Machine-learning estimates for known or invented materials

Task: estimate the ML-DFT-r2SCAN result for Ca$_2$IrIn$_3$ in Cm.
Answer: electrical resistivity at 300 K 36 μΩ·cm

Q: What does ML-DFT-r2SCAN give for Zr$_2$Hf$_3$ in Cmcm?
A: The electrical resistivity at 300 K is 52 μΩ·cm.

Task: estimate the ML-PBEsol+SOC result for Ni$_5$Bi$_4$ in I4/m.
Answer: electrical resistivity at 300 K 34 μΩ·cm

Task: estimate the ML-DFT-r2SCAN result for LaAl$_4$ in R-3m.
Answer: electrical resistivity at 300 K 21 μΩ·cm

Task: estimate the ML-DFT-r2SCAN result for HfAl$_2$Pt in I4/mmm.
Answer: electrical resistivity at 300 K 21 μΩ·cm

Task: estimate the ML-DFT-r2SCAN result for CuVMo2N4 in P-6m2.
Answer: electrical resistivity at 300 K 40 μΩ·cm

Task: estimate the ML-DFT-r2SCAN result for PrPdGa in Pnma.
Answer: electrical resistivity at 300 K 74 μΩ·cm

Q: What does ML-DFT-r2SCAN give for AlNi4 in I4/m?
A: The electrical resistivity at 300 K is 9 μΩ·cm.